These calculated values have been blurred a little, so none is exact

Compound & Space group & System & Method & Remark & Result \\
\hline
wurtzite GaN & - & Mn atom occupying a Ga site next to interstitial Be & approximate HSE06 & - & location of ε(+2/+1) above the valence band edge 0.74 eV \\
4H-SiC & P63mc & Ti_Si substitutional defect as a nearest neighbour of a single Sc atom replacing Si & approximate HSE06 & at or just beyond a band edge in HSE06 & (+1/0) level measured from the valence band maximum 0.08 eV \\
polar orthorhombic HfO2 & - & interstitially diffusing H [-1] & approximate r2SCAN & - & activation energy for migration (along [1 0 0]) 0.48 eV \\
diamond cubic Si & Fd-3m & Zn replacing a Si atom paired with a Na atom at an interstitial site & approximate HSE06 & - & binding energy (positive if they attract) (Fermi level at the valence band's top) 0.51 eV \\
GeO2 & - & -3 state of Ta_Ge bound to a nearest-neighbour Ge vacancy, rutile & approximate HSE06 & - & activation energy for migration (along [0 0 1]) 4.19 eV \\
bixbyite In2O3 & - & extra, interstitial H atom beside Sn at an In site & approximate HSE06 & - & binding energy at E_F = the conduction band's bottom -0.21 eV \\
2H-AlN & - & nearest-neighbor pair of an Y_Al substitution and Y on the Al site & approximate HSE06 & - & binding energy (positive if they attract) (Y_Al(0) + Y_Al(+1) → Y_Al–Y_Al(+1)) 0.01 eV \\
HfZrO4 & Pc & Ta_Hf-O_i pair, an ordered alloy & approximate HSE06 & - & binding energy associated with Ta_Hf(+1) + O_i(-2) → Ta_Hf–O_i(-1) 0.45 eV \\
zinc-blende ZnSe & F-43m & Al_Zn substitutional defect with Cl substituting for Se as its nearest neighbour & approximate HSE06 & the host may rearrange around Al_Zn–Cl_Se(0) & E_B (neutral) 0.38 eV \\
wurtzite ZnO & P63mc & sulfur at an oxygen site & approximate HSE06 & the host may rearrange around S_O(+2) & charge transition level (+2/0) below the conduction band minimum 2.12 eV \\
HfSiO4 & I41/amd & Al on Si's site next to F on O's site & approximate HSE06 & - & ε(+1/0) − E_V 0.33 eV \\
β-Ga2O3 & - & Ti replacing a Ga atom beside N replacing an O atom & approximate HSE06 & - & +2/+1 thermodynamic level (from VBM) 1.58 eV \\
α-Al2O3 & - & Cl at a site normally held by O paired with the Si-on-Al substitution at nearest-neighbour distance & approximate HSE06 & - & binding energy (positive if they attract) (between neutral defects) 3.37 eV \\
monoclinic ZrO2 & P21/c & F at an O site next to a Zr vacancy & approximate HSE06 & the host may rearrange around F_O–v_Zr(+1); the host may rearrange around F_O–v_Zr(0); F_O–v_Zr can rearrange into a lower defect & +1/0 thermodynamic level (from VBM) 1.01 eV \\
BAs & F-43m & interstitial Au atoms carrying total charge -1, zinc-blende & approximate r2SCAN & - & migration barrier (within the (1 1 -1) plane) 1.3 eV \\
Y3Al5O12 & - & diffusing Zr interstitials carrying total charge +4, garnet & approximate r2SCAN & In r2SCAN a form with the displaced host atom further from the guest, or the host further rearranged, lies up to 0.2 eV below the lowest compact form & migration barrier (in all three dimensions) 1.61 eV \\
alpha-quartz SiO2 & P3221 & N on O's site next to Zr on Si's site & approximate HSE06 & - & complex binding energy, N_O(0) + Zr_Si(0) → N_O–Zr_Si(0) -0.26 eV \\
BeO & - & Be-site Cd with an adjacent Be vacancy, q = -2, wurtzite & approximate HSE06 & - & rate-limiting migration barrier (within the (0 0 1) plane) 2.59 eV \\
SnO2 & - & interstitially diffusing La [+3], rutile & approximate r2SCAN & The lowest form's or the saddle's largest moves, in the smaller cell and then in HSE06, add up to over 0.8 Å, so HSE06's value is less sure & long-range migration barrier (in all three dimensions) 2.01 eV \\
zinc-blende GaAs & - & V_Ga-H_i complex & approximate HSE06 & v_Ga–H_i can rearrange into a lower defect; v_Ga can rearrange into a lower defect & binding energy (positive if they attract) (v_Ga(-2) + H_i(+1) → v_Ga–H_i(-1)) 1.76 eV \\